* ErAu2Cd in Fm-3m, (211) surface: ML-r2SCAN E<sub>surf</sub> 1.14 J m⁻²
* Tl5Bi2H20C3 in F-43m, (210) surface: ML-r2SCAN E<sub>surf</sub> 0.08 J m⁻²
* Mg<sub>2</sub>Pd<sub>2</sub>Sr(1 1 0) slab in I4/mmm: ML-r2SCAN E<sub>surf</sub> 0.88 J m⁻²
* AlCo<sub>5</sub>(1 3 1) slab in C2/m: ML-r2SCAN E<sub>surf</sub> 2.23 J m⁻²
* LaRu4Zr12 in Im-3, (110) surface: ML-r2SCAN E<sub>surf</sub> 1.69 J m⁻²
* lithium zinc nitride (LiZnN) in R-3m, (10-14) facet: ML-r2SCAN+rVV10 E<sub>surf</sub> 1.06 J m⁻²
* sodium metatantalate (NaTaO<sub>3</sub>) in P4/mbm, (1 0 0) facet: ML-r2SCAN E<sub>surf</sub> 1.20 J m⁻²
* Bi<sub>3</sub>Se<sub>4</sub>(2 1 0) slab in Pbam: ML-r2SCAN E<sub>surf</sub> 0.15 J m⁻²